# ML estimates for real and hypothetical materials

orthorhombic Ba3AuAg2 in Pnma, (102)-oriented surface
functional: ML-r²SCAN
work function: 2.37 eV

tetragonal BaWO4 in I41/a, Pm_Ba
functional: ML-HSE06
remark: further charges may be stable; 4f levels left out
transition level above valence band (+1/0): 5.18 eV

NaNb2Zn in R-3m
functional: ML-r²SCAN
formation energy: 0.13 eV per atom

N impurity in Co at T = 600 K
functional: ML-r²SCAN
free energy of segregation to grain boundaries: -0.63 eV